- Ba₄CaTe₄Se (space group R3m): ML-HSE06+D3 energy of formation -2.06 eV/atom
- Cs4Sb4PtS4O21 (space group P-1): ML-r2SCAN+rVV10 energy of formation -1.65 eV/atom